Estimates for ideal, clean interfaces

cubic antiperovskite Ca3PN(100) grown on cubic RbBr(100) by ML-predicted r2SCAN+rVV10 → interfacial work of separation 0.36 J/m^2
L12 Ni3Si(110) grown on CdI2-type PdTe2(0001) by ML-predicted r2SCAN+rVV10 → interfacial work of separation 2.64 J/m^2
cubic MgPd(100) grown on face-centered cubic Th(111) by ML-predicted r2SCAN+rVV10 → interfacial work of separation 3.54 J/m^2
P42/mnm RuO2(110) on I41/amd YSi2(001) by ML-predicted r2SCAN+rVV10 → interfacial work of separation 3.15 J/m^2
B2 SmRh(110) grown on cubic CeO2(110) by ML-predicted r2SCAN+rVV10 (remark: this method failed a lab check: work of separation) → interfacial work of separation 2.24 J/m^2
CsCl-type TiRe(111) grown on cubic Si(111) by ML-predicted r2SCAN+rVV10 (remark: this method failed a lab check: work of separation) → interfacial work of separation 5.34 J/m^2
Ca(111) deposited on tugarinovite-structured MoO2(−101) by ML-predicted r2SCAN+rVV10 (remark: this method has passed no lab check, and failed one on pairs that react) → interfacial work of separation 3.02 J/m^2
cubic ScPt3(100) grown on cubic CoSi(100) by ML-predicted r2SCAN+rVV10 → interfacial work of separation 3.78 J/m^2
α-Co2Si(001) grown on hexagonal LaCu2(10-11) by ML-predicted r2SCAN+rVV10 → interfacial work of separation 2.98 J/m^2
full-Heusler Co2FeAl(100) grown on AlB2-type ThNi2(10-11) by ML-predicted r2SCAN+rVV10 → interfacial work of separation 3.85 J/m^2
orthorhombic Ag3Sn(001) grown on orthorhombic PtGe(011) by ML-predicted r2SCAN+rVV10 → interfacial work of separation 1.49 J/m^2
Cu(001) deposited on rock salt-structured LiCl(001) by ML-predicted r2SCAN+rVV10 (remark: this method failed a lab check: a work of adhesion's change between two substrates) → interfacial work of separation 0.41 J/m^2
rhombohedral Ni3S2(21-31) grown on cubic YbHg(111) by ML-predicted r2SCAN+rVV10 → interfacial work of separation 2.17 J/m^2
trigonal GaPO4(0001) grown on corundum-type Cr2O3(0001) by ML-predicted r2SCAN+rVV10 → interfacial work of separation 3.01 J/m^2
monoclinic Ta2Se3(10-1) grown on orthorhombic perovskite BaTiO3(010) by ML-predicted r2SCAN+rVV10 (remark: this method failed a lab check: work of separation) → interfacial work of separation 0.7 J/m^2
inverse perovskite Ti3AlN(100) grown on rhombohedral RbLuSe2(0001) by ML-predicted r2SCAN+rVV10 (remark: this method failed a lab check: work of separation) → interfacial work of separation 0.29 J/m^2
cubic GaP(111)B grown on wurtz-stannite Cu2MgSiSe4(010) by ML-predicted r2SCAN+rVV10 → interfacial work of separation 0.83 J/m^2
orthorhombic Pt3Ge2(001) grown on cubic ZrIr3(100) by ML-predicted r2SCAN+rVV10 → interfacial work of separation 3.86 J/m^2
cubic TiRu(110) grown on SiO2(100) (P41212) by ML-predicted r2SCAN+rVV10 (remark: this method failed a lab check: work of separation) → interfacial work of separation 2.81 J/m^2
cation-ordered rock-salt Li3NbO4(100) grown on tetragonal LaOCl(001) by ML-predicted r2SCAN+rVV10 → interfacial work of separation 0.31 J/m^2
hexagonal Tm(10-10) grown on orthorhombic Rh2O3(010) by ML-predicted r2SCAN+rVV10 (remark: this method failed a lab check: work of separation) → interfacial work of separation 5.66 J/m^2
P63/mmc Tc(0001) on I4/mmm WSi2(110) by ML-predicted r2SCAN+rVV10 → interfacial work of separation 5.21 J/m^2
Fm-3m YB12(100) on Fm-3m ZrB12(100) by ML-predicted r2SCAN+rVV10 → interfacial work of separation 6.04 J/m^2
Fm-3m Rb2PbCl6(110) on Cmcm Gd3NbO7(100) by ML-predicted r2SCAN+rVV10 → interfacial work of separation 1.69 J/m^2